Surrogate-model predictions:

formula  symmetry  theory  magnitude of the hydrostatic piezoelectric coefficient d_h [pC/N]
Ag6Sn4Te6S5  I-42d, #122  ML-r2SCAN+rVV10 and r2SCAN  0.34
BiMgIO6  P312, #149  ML-r2SCAN and HSE06  0.16
MgGa4Sb4S  R3m, #160  ML-DFT-r2SCAN  0.99
SrYbSi4N7  P63mc  ML-DFT-r2SCAN  0.30
LiAlTeSe  Cc, #9  ML-r2SCAN+rVV10 and r2SCAN  0.56
Nb2Ni2GaBi  I-42d, #122  ML-DFT-r2SCAN  0.00
Ga3SnCN3  P1, #1  ML-DFT-r2SCAN  0.56
CuC6P2H4SCl  Ima2, #46  ML-r2SCAN+rVV10 and r2SCAN  4.03
LuAuS2  P3m1, #156  ML-DFT-r2SCAN  0.69
half-Heusler TmPdSb  -  ML-DFT-r2SCAN  0.02
Ca11Y14O32  C2, #5  ML-DFT-r2SCAN  0.13
ZnGa4N4S  R3m, #160  ML-DFT-r2SCAN  0.30
Mg2GeSiAs4  I-4, #82  ML-r2SCAN+rVV10 and r2SCAN  0.00
Mg2TiAlAg2O7  P1, #1  ML-DFT-r2SCAN  3.17
Zn2Si2AsP3  C2, #5  ML-DFT-r2SCAN  0.17
LaMg2PN4  Pmn21  ML-DFT-r2SCAN  0.79
Al3AsS3  R3m  ML-r2SCAN+rVV10 and r2SCAN  0.72
Mn2ZnCuSn2F12  Pmn21, #31  ML-DFT-r2SCAN  6.13
Ca2AlAsO6  R3, #146  ML-DFT-r2SCAN  4.98
Ra11Al14O32  C2, #5  ML-DFT-r2SCAN  0.69
Ag3Nb3O6(BO3)2  P31m, #157  ML-DFT-r2SCAN  17.48
Sr3Te2Se  Cc, #9  ML-r2SCAN+rVV10 and r2SCAN  1.18
CaSnTeO6  Cc, #9  ML-r2SCAN+U and PBEsol+U  0.52
Mg2CdHgSe4  I-42m  ML-r2SCAN+rVV10 and r2SCAN  0.00